Au4Ca6Cu2NiRu2Y3 in No. 123 was studied in ML-r²SCAN, where its plasma frequency equals 3.75 eV. Y12ZnGeSb2P2 in P1 was studied in ML-r²SCAN+rVV10, where its plasma frequency equals 1.37 eV. Within ML-r²SCAN, from the Fermi surface, Ag4Cu5O10 in No. 10 is found to have a mean plasma frequency of 1.62 eV. SbSi2Ti in No. 40 was studied in ML-r²SCAN, where its plasma frequency equals 3.49 eV. AgTa3Ti8Zn3 in No. 47 was studied in ML-r²SCAN, where its plasma frequency equals 2.62 eV. Ir4Mg3Ta in No. 123 was studied in ML-r²SCAN, where its plasma frequency equals 5.06 eV. Al16Cu4Zn in No. 129 was studied in ML-r²SCAN, where its plasma frequency equals 7.30 eV. V2CuMg in P4mm was studied in ML-r²SCAN, where its plasma frequency equals 3.50 eV. Within ML-r²SCAN, GeIn2Pd7 in No. 139 is found to have a plasma frequency of 4.66 eV. Within ML-r²SCAN, C2Lu2Re in No. 62 is found to have a plasma frequency of 2.75 eV. CuLaSiTa in No. 63 was studied in ML-r²SCAN, where its plasma frequency equals 2.95 eV. MgMn10N8 in No. 12 was studied in ML-r²SCAN, where its plasma frequency equals 1.94 eV.